Learned estimates of DFT results for materials that may not exist (not calculations).

With ML-r2SCAN shifted to the HSE06 gap, we obtain for Ac2ScInO6 in P2_1/c, No. 14 a direct optical absorption coefficient α at λ = 589 nm of 0.0 per μm. With ML-r2SCAN+rVV10 shifted to the HSE06 gap, we obtain for KCdScCl6 in C2, No. 5 a direct optical absorption coefficient α at λ = 589 nm of 0.0 per μm. Calculations on MgFe2Sn3W2Se12 in Pmna, No. 53 with ML-r2SCAN+U shifted to the HSE06 gap yield a direct optical absorption coefficient α at λ = 589 nm of 20.6 per μm. With ML-r2SCAN+rVV10 shifted to the HSE06 gap, we obtain for C11H8BrN3O in P-1, No. 2 a direct optical absorption coefficient α at λ = 589 nm of 0.0 per μm. With ML-r2SCAN shifted to the HSE06 gap, we obtain for Rb2Na2ThS4 in C2/m, No. 12 a direct optical absorption coefficient α at λ = 589 nm of 0.0 per μm. With ML-r2SCAN+rVV10 shifted to the HSE06 gap, we obtain for Rb2Re3S6 in C2/c a direct optical absorption coefficient α at λ = 589 nm of 0.0 per μm. With ML-r2SCAN shifted to the HSE06 gap, we obtain for AcHTe in P6_3/mmc, No. 194 a direct optical absorption coefficient α at λ = 589 nm of 0.0 per μm. Calculations on SrGe(BO3)2 in R-3, No. 148 with ML-r2SCAN shifted to the HSE06 gap yield a direct optical absorption coefficient α at λ = 589 nm of 0.0 per μm. Calculations on LaSi3As5 in P21 with ML-r2SCAN+rVV10 shifted to the HSE06 gap yield a direct optical absorption coefficient α at λ = 589 nm of 11.4 per μm. Calculations on NaGaSi2O6 in C2/c with ML-r2SCAN shifted to the HSE06 gap yield a direct optical absorption coefficient α at λ = 589 nm of 0.0 per μm. Calculations on Ba2YWO6 in I4/m, No. 87 with ML-r2SCAN+U shifted to the HSE06 gap yield a direct optical absorption coefficient α at λ = 589 nm of 0.2 per μm. Calculations on CsLaGeS4 in P3_1, No. 144 with ML-r2SCAN+rVV10 shifted to the HSE06 gap yield a direct optical absorption coefficient α at λ = 589 nm of 0.0 per μm. With ML-r2SCAN+rVV10 shifted to the HSE06 gap, we obtain for Sr3Ga4O9 in P-1, No. 2 a direct optical absorption coefficient α at λ = 589 nm of 0.0 per μm. Calculations on K2Y4Cu2SeS7 in P2_1/c, No. 14 with ML-r2SCAN shifted to the HSE06 gap yield a direct optical absorption coefficient α at λ = 589 nm of 0.1 per μm. Calculations on Ta2VCo3Te3O18 in P4_2nm, No. 102 with ML-r2SCAN+U shifted to the HSE06 gap yield a direct optical absorption coefficient α at λ = 589 nm of 0.0 per μm. With ML-r2SCAN shifted to the HSE06 gap, we obtain for Na3Li3BeO4 in P6_3mc, No. 186 a direct optical absorption coefficient α at λ = 589 nm of 0.0 per μm.